Predictions of a model fitted to DFT for real and hypothetical materials (not simulated directly):

Ba3Co on amorphous ZrO2
functional: ML-r²SCAN
remark: a learned potential made the glass; this method failed a lab check
effective work function: 3.5 eV

Ag₆Ni₂Cr₃Zn₃V₆(012) surface (space group Fmmm, #69)
functional: ML-r²SCAN
vacuum work function: 4.2 eV

Cu2MgSiSeS3 (space group Cm), B on Si's site
functional: ML-r2SCAN with HSE06 band edges
remark: further charges may be stable
(+/0) thermodynamic transition level above the valence band edge: 0.2 eV

C16H32N4O8S2 (space group P-1), (-311) surface
functional: ML-r2SCAN+rVV10
E_surf: 0.2 J/m2

Zr₃CsBr₃ (space group C2, #5)
functional: ML-r²SCAN
bulk modulus: 25 GPa

RhPd (space group P4/mmm), (101) surface
functional: ML-r2SCAN+rVV10
vacuum work function: 5.2 eV

1L-WSe₂ with an amorphous Ge₀.₇Ho₀.₃N₁.₂₃ overlayer
functional: ML-r2SCAN with hybrid band edges
remark: a learned potential made the glass; this method failed a lab check; 4f levels left out
conduction band offset (insulator relative to the semiconductor): 0.5 eV

rhombohedral InF₃ (0001) covered by cubic InSb (111)A
functional: ML-r2SCAN+rVV10
remark: this method failed a lab check
ideal work of separation (W_sep): 1.0 J/m2

cubic GeTe (110) covered by cubic ScPt₃ (100)
functional: ML-r2SCAN+rVV10
remark: this method failed a lab check
ideal work of separation (W_sep): 2.5 J/m2

Ga(010) on LaScO3(010) (orthorhombic perovskite structure)
functional: ML-r2SCAN+rVV10
remark: this method failed a lab check
separation work: 1.3 J/m2

TiAgTe₃ (space group P2₁/m, #11)
functional: ML-r2SCAN+rVV10
modulus of rigidity (G): 14 GPa

Bi₂Ca₉Te₆ (space group P-1, #2)
functional: ML-r2SCAN+rVV10
isotope-pure κ_ph at room temperature, averaged over directions (BTE, r2SCAN): 2.0 W/m-K

glassy WPZnOx (W:P:Zn = 50:44:6)
functional: ML-r2SCAN+rVV10
remark: a learned potential made the glass
Young's modulus: 41 GPa

CuFr₅O₂Te(312) surface (space group P4/mmm, #123)
functional: ML-r²SCAN
E_surf: 0.2 J/m2

AgMg (110) in contact with Ta₂O₅ (111)
functional: ML-r2SCAN+rVV10 with HSE06 band edges
Schottky barrier to the conduction band: 0.6 eV

Al₃Ga₄Ge₁₄P₇ (space group Pmm2, #25)
functional: ML-r²SCAN
modulus of rigidity (G): 55 GPa